# Properties predicted by machine learning

Task: estimate the ML-DFT-PBEsol result for the (210) iridium ditelluride surface in Pa-3.
Answer: work function 4.7 eV